Output of a DFT surrogate for materials that may not exist

According to ML-r2SCAN+rVV10 with HSE06 band edges, a Cu₂SnTe₃(010) [Imm2] contact to Sr₃Ti₂O₇(001) [I4/mmm] (remark: this method failed a lab check) has a hole barrier of 2.0 eV.